Surrogate-model predictions

β-silicon carbide, defect pair of interstitial vanadium and B on the Si site
functional: surrogate HSE06 hybrid DFT
binding energy Eb for Fermi level at the conduction band minimum (positive means attraction): 1.64 eV

wurtzite ZnO in P63mc, interstitial Cu next to interstitial Zn
functional: surrogate HSE06 hybrid DFT
binding energy Eb for neutral pair from neutral constituents (positive means attraction): -0.19 eV

h-boron nitride in P6₃/mmc, Si_B–N_B pair
functional: estimated HSE06 hybrid DFT
binding energy Eb for N_B[0] + Si_B[-1] ⇌ (N_B–Si_B)[-1] (positive means attraction): 1.35 eV

monoclinic hafnium oxide in P2₁/c, Beᵢ–S_O pair
functional: ML-estimated HSE06 hybrid DFT
remark: shallow levels aren't counted
(+6/+4) transition level above the valence band: 1.09 eV

monoclinic zirconia in P2₁/c, Ta_Zr–Sn_Zr pair
functional: estimated HSE06 hybrid DFT
remark: shallow levels aren't counted
(-1/-2) double acceptor level above the valence band: 4.92 eV

theta-alumina, Niᵢ–Hf_Al pair
functional: ML-estimated HSE06 hybrid DFT
remark: shallow levels aren't counted
(0/-1) acceptor level below the conduction band: 0.95 eV

zinc-blende GaAs in F-43m, C on As's site next to Ta on Ga's site
functional: estimated HSE06 hybrid DFT
binding energy Eb for neutral pair from neutral constituents (positive means attraction): 1.36 eV

wurtzite gallium nitride, Cᵢ–B_Ga pair
functional: ML-predicted HSE06 hybrid DFT
binding energy Eb for B_Ga[0] + Cᵢ[-1] ⇌ (B_Ga–Cᵢ)[-1] (positive means attraction): 1.58 eV

2H-aluminum nitride, W_Al–Mn_Al pair
functional: estimated HSE06 hybrid DFT
remark: shallow levels aren't counted
(+2/+1) double donor level above the valence band: 1.87 eV

diamond cubic Si in Fd-3m, C on Si's site next to interstitial Co
functional: ML-HSE06 hybrid DFT
remark: shallow levels aren't counted
(+1/0) donor level below the conduction band: 0.24 eV

rutile tin dioxide, Kᵢ–Crᵢ pair
functional: ML-estimated HSE06 hybrid DFT
binding energy Eb for Fermi level at the conduction band minimum (positive means attraction): 0.32 eV

zinc telluride in F4̄3m, Naᵢ–Al_Zn pair
functional: ML-predicted HSE06 hybrid DFT
binding energy Eb for Al_Zn[+1] + Naᵢ[+1] ⇌ (Al_Zn–Naᵢ)[+2] (positive means attraction): -0.31 eV